{"formula": "HfSi₇O₁₆", "sg": "No. 47", "case": "neutral oxygen vacancy, O-rich conditions", "xc": "ML-HSE", "formation enthalpy [eV]": 6.24}
{"formula": "Ca2Pt2Fe", "sg": "Fdd2", "case": "neutral Ca vacancy, Ca-rich", "xc": "ML-r²SCAN", "formation enthalpy [eV]": 2.40}
{"formula": "ordered Ba₄SiAs₀.₅P₃.₅", "sg": "No. 149", "case": "neutral phosphorus vacancy, P-rich conditions", "xc": "ML-r2SCAN+rVV10", "formation enthalpy [eV]": 2.56}
{"formula": "BiRhO₄", "sg": "No. 52", "case": "neutral oxygen vacancy, O-rich conditions", "xc": "ML-r²SCAN", "formation enthalpy [eV]": 1.52}
{"formula": "CaMg₄Cd₂", "sg": "No. 136", "case": "neutral calcium vacancy, Ca-rich conditions", "xc": "ML-r²SCAN", "formation enthalpy [eV]": 2.18}
{"formula": "Mo₂PN", "sg": "No. 194", "case": "neutral nitrogen vacancy, N-rich conditions", "xc": "ML-r²SCAN", "formation enthalpy [eV]": 1.14}
{"formula": "YSi5", "sg": "P3", "case": "neutral Y vacancy, Y-rich", "xc": "ML-r²SCAN", "formation enthalpy [eV]": 3.59}
{"formula": "AlNbO4", "sg": "P-1", "case": "neutral Al vacancy, Al-rich", "xc": "ML-r²SCAN", "formation enthalpy [eV]": 12.71}
{"formula": "V₄Zn₆As₂O₂₁", "sg": "No. 160", "case": "neutral oxygen vacancy, O-rich conditions", "xc": "ML-r²SCAN", "formation enthalpy [eV]": 2.08}
{"formula": "Sc₃Al₅O₁₂", "sg": "No. 230", "case": "neutral oxygen vacancy, O-rich conditions", "xc": "ML-r²SCAN", "formation enthalpy [eV]": 6.69}
{"formula": "Tc₂SiRh", "sg": "No. 63", "case": "neutral silicon vacancy, Si-rich conditions", "xc": "ML-r²SCAN", "formation enthalpy [eV]": 3.28}
{"formula": "FeTh₂N₃", "sg": "No. 147", "case": "neutral iron vacancy, Fe-rich conditions", "xc": "ML-r²SCAN", "formation enthalpy [eV]": 0.63}